Q: What does ML-r²SCAN, quasi-harmonic to first order give for Al6Ni20P13 (space group Fm-3m)?
A: The mean linear thermal expansion coefficient at 300 K from r2SCAN is 11.7 ppm/°C.

Task: estimate the ML-DFT-r2SCAN result for HgS (space group F-43m).
Answer: direction-averaged coefficient of linear thermal expansion (CLTE) at 300 K 4.4 ppm/°C